Machine-learning estimates, not calculations

compound; space group; case; functional; remark; result
orthorhombic yttrium fluoride; -; Crᵢ diffusion, q = +3; ML-estimated r2SCAN; -; migration barrier 1.92 eV
tungstenite (tungsten disulfide); P6₃/mmc; Ta substitutional on W complexed with a vanadium interstitial; ML-predicted HSE06; -; E_bind ((Ta(W)-vanadiumᵢ)⁰ from Ta(W)⁻¹ + vanadiumᵢ⁺¹, energy cost of separating the pair) 0.7 eV
beta-Ga2O3; C2/m; C on Ga's site next to F on O's site; ML-HSE06; -; E_bind (Fermi level in the middle of the gap, energy cost of separating the pair) 0.42 eV
In2O3; Ia-3; Ni migration by the vacancy mechanism, bixbyite, on In's site, paired with a vacancy of In, charge -2; ML-predicted r2SCAN; -; migration barrier 2.17 eV
alpha-alumina; R3̄c; Be(Al)-C(O) associate; ML-estimated HSE06; -; E_bind ((Be(Al)-C(O))⁺¹ from Be(Al)⁻¹ + C(O)⁺², energy cost of separating the pair) 2.03 eV
zinc blende GeSi; -; Sb substitutional on Si complexed with a vanadium interstitial, atomically ordered alloy; ML-estimated HSE06; -; E_bind ((Sb(Si)-vanadiumᵢ)⁺² from Sb(Si)⁺¹ + vanadiumᵢ⁺¹, energy cost of separating the pair) -0.15 eV
monoclinic zirconia; -; Be(Zr)-Ge(Zr) associate; ML-estimated HSE06; shallow levels aren't counted; (0/−2) level relative to the valence band maximum 1.58 eV
wurtzite beryllium oxide; P6₃mc; Ga(O)-Sc(Be) associate; surrogate HSE06; -; E_bind (neutral defects, energy cost of separating the pair) 5.96 eV
zinc blende gallium phosphide; -; C(Ga)-Cᵢ associate; surrogate HSE06; shallow levels aren't counted; (0/−1) level relative to the valence band maximum 1.08 eV
3C-SiC; F-43m; Sb on Si's site next to a vacancy of Si; ML-estimated HSE06; -; E_bind ((Sb(Si)-V(Si))⁺¹ from Sb(Si)⁺¹ + V(Si)⁰, energy cost of separating the pair) 0.25 eV
HfSiO4; I41/amd; Mo on Si's site next to P on Si's site; ML-estimated HSE06; shallow levels aren't counted; (−1/−2) level relative to the valence band maximum 5.94 eV
rhombohedral yttrium oxyfluoride; -; Hfᵢ diffusion, q = +2; ML-estimated HSE06; -; migration barrier 1.95 eV